Surrogate-model predictions

| Crystal | Theory | Remark | Result |
|---|---|---|---|
| trigonal SrMg2N2(0001)/monoclinic MnPS3(001) stack | ML-estimated r²SCAN+rVV10 | - | work of interfacial separation 0.62 J m-2 |
| C40 TaGe2(10-10)/cubic TlBr(110) stack | ML-estimated r²SCAN+rVV10 | this method failed a lab check: work of separation | work of interfacial separation 1.15 J m-2 |
| cubic ZrB12(100)/tetragonal CoPt(001) stack | ML-estimated r²SCAN+rVV10 | - | work of interfacial separation 4.98 J m-2 |
| β-Mo2N(100)/hexagonal PtSn(10-11) stack | ML-estimated r²SCAN+rVV10 | - | work of interfacial separation 2.89 J m-2 |
| fcc Ag(100)/cubic InP(111)A stack | ML-estimated r²SCAN+rVV10 | this method failed a lab check: work of separation | work of interfacial separation 1.5 J m-2 |
| La(111)/Zr-terminated ZrB2(0001) stack | ML-estimated r²SCAN+rVV10 | this method has passed no lab check, and failed one on pairs that react | work of separation (WoS) 2.65 J m-2 |
| CoAl(110)/Li-terminated LiAlO2(101) stack | ML-estimated r²SCAN+rVV10 | this method failed a lab check: a work of adhesion's change between two substrates | work of separation (WoS) 0.87 J m-2 |
| hexagonal Ti(10-11)/tetragonal La2O2Te(101) stack | ML-estimated r²SCAN+rVV10 | this method failed a lab check: work of separation | work of interfacial separation 1.42 J m-2 |
| orthorhombic Nb2C(011)/fcc Ag(111) stack | ML-estimated r²SCAN+rVV10 | - | work of interfacial separation 2.14 J m-2 |
| TiSi2(010) [Cmcm]/TaN(10-11) [P-62m] stack | ML-estimated r²SCAN+rVV10 | - | work of interfacial separation 3.12 J m-2 |
| Pm-3m YB6(110) on P-3m1 ZrTe2(0001) | ML-estimated r²SCAN+rVV10 | - | work of interfacial separation 0.77 J m-2 |
| P4/mmm MnIr(101) on C2/c CaAl4O7(100) | ML-estimated r²SCAN+rVV10 | this method failed a lab check: work of separation | work of interfacial separation 1.25 J m-2 |